At the ML-BEEF-vdW, on RPBE's structures level, the (1 0 0) face of In4BiTe3 (I4/mmm) shows a BEEF-vdW hydrogen adsorption energy E_ads of 0.51 eV.
At the ML-r2SCAN meta-GGA level, the (1 0 0) face of SrPtGe3 (I4mm) shows an OOH adsorption energy (r2SCAN) of 2.30 eV.